Rough figures, taken from calculations and perturbed at random.

In approximate HSE06 hybrid DFT, the metastable ε(+2/+1) − E_v associated with the Cl(O)–Sn(Zn) pair in B4 zinc oxide is 2.06 eV.
The approximate r2SCAN meta-GGA result for the upper bound for the barrier height of long-range 3-D migration of v(Ti)-mediated Pt(Ti) diffusion in C54 titanium disilicide is about 4.16 eV.
For H as an interstitial at the interface of In0.5Ga0.5As on InP(001) (1.43×10¹⁴ per cm²), the relative energy of the interface interstitial (main interface site as zero) expected from approximate r2SCAN meta-GGA is -0.05 eV.
For P on Ge's site next to a vacancy of Si in zinc-blende SiGe (F-43m, an ordered alloy), we find the approximate r2SCAN meta-GGA ε(−1/−2) − E_v to be 0.2 eV.
